Within ML-r²SCAN with HSE06 band edges, PtSn2 on CdZnTe2(001) (remark: this method failed a lab check) is found to have an n-type Schottky barrier height of 0.71 eV.
The neutral point defect V$_{\mathrm{Mg}}$ in HfMgCaO$_{4}$ [#62] (under magnesium-rich conditions) was studied in ML-r²SCAN, where its formation energy equals 8.60 eV.
Rb$_{2}$S$_{5}$(001) [P2$_{1}$2$_{1}$2$_{1}$]/RuSi(110) [P2$_{1}$3] was studied in ML-r²SCAN+rVV10 (remark: this method failed a lab check), where its interfacial work of separation equals 1.47 J m⁻².
Within ML-r²SCAN, paired Mg-on-Se and Se-on-Mg antisites in MgSe [#216] (charge: 0) is found to have a swap energy ΔE$_{swap}$ for two nearby atoms of 8.48 eV.
Within ML-r²SCAN, LaYO2Te [I4mm] (at 300 K) is found to have an isotopically pure lattice thermal conductivity of 5.4 W m-1 K-1.
crystalline NbW/a-HfO$_{2}$, with 7 interfacial O atoms per nm² was studied in ML-r²SCAN (remark: a learned potential made the glass), where its work per unit area to separate the interface without relaxation equals 3.00 J m⁻².
Within ML-GW (G₀W₀@HSE06), Sn$_{3}$Pa$_{7}$Dy$_{11}$O$_{40}$ [#141] (remark: 4f levels left out) is found to have an estimated energy gap of 5.45 eV.
The point defect B$_{\mathrm{i}}$ in Na$_{2}$CsBS$_{3}$ [#59] was studied in ML-HSE (remark: further charges may be stable), where its trap level E$_{t}$ − E$_{v}$ (0/+1) equals 1.85 eV.